ML estimates for possibly hypothetical materials (not simulated directly).

amorphous Se57Nb39Hf4 oxide by ML-r2SCAN+rVV10 (remark: a learned potential made the glass) → formation energy per atom -1.93 eV atom⁻¹